Learned estimates of DFT results for real and hypothetical materials.

Compound & Space group & Case & Functional & Result \\
\hline
Ga1 Sb2(0001) surface & #166 & - & ML-RPBE & adsorption energy of H by RPBE 0.82 eV \\
La5AsS4 & I4/mmm & (213) surface & ML-RPBE & adsorption energy of H by RPBE 0.12 eV \\
Ba6 O8 Pu1(110) surface & #225 & - & ML-RPBE & adsorption energy of S by RPBE -1.08 eV \\
B2 Rh1 Sc3(101) surface & #62 & - & ML-RPBE & adsorption energy of OH by RPBE -2.35 eV \\
Zr7Fe7Pd2 & I4/mmm & (001) surface & an ML model of the study of adsorption in HSE06+D4 (starting from r²SCAN's structures) & adsorption energy of S by HSE06+D4 -3.35 eV \\
Al1 Br3 Tl3(100) surface & #221 & - & an ML model of the study of adsorption in HSE06+D4 (starting from r²SCAN's structures) & adsorption energy of F by HSE06+D4 -1.03 eV \\
N2 Sr1 Ti1(10$\bar{1}$4) surface & #166 & - & an ML model of the study of adsorption in HSE06 (starting from r²SCAN's structures) & adsorption energy of H by HSE06 -0.63 eV \\
copper tantalum sulfide(100) surface & #215 & - & an ML model of the study of adsorption in HSE06+D4 (starting from r²SCAN+rVV10's structures) & adsorption energy of O by HSE06+D4 1.58 eV \\
Ir2 O7 V1(001) surface & #129 & - & ML-RPBE & adsorption energy of CO by RPBE -0.90 eV \\
Fe1 Se5 Sm2 Sr1(110) surface & #140 & - & ML-RPBE & adsorption energy of H by RPBE 0.11 eV \\
CaCu9Sn4 & I4/mcm & (001) surface & ML-RPBE & adsorption energy of H by RPBE 0.04 eV \\
Hf5MnRh4 & P4/mmm & (001) surface & ML-RPBE & adsorption energy of H by RPBE -0.57 eV \\
As3 Pd5(130) surface & #5 & - & an ML model of the study of adsorption in HSE06+D4 (starting from r²SCAN's structures) & adsorption energy of H by HSE06+D4 -0.25 eV \\
As3 Ni1 Sb3(100) surface & #125 & - & ML-r²SCAN & adsorption energy of H by r2SCAN 0.10 eV \\
Mn1 Ni1 Po2(010) surface & #63 & - & ML-r²SCAN & adsorption energy of COOH by r2SCAN 0.00 eV \\
Ru1 Ti1 Zn4(110) surface & #216 & - & ML-RPBE & adsorption energy of OH by RPBE -0.94 eV \\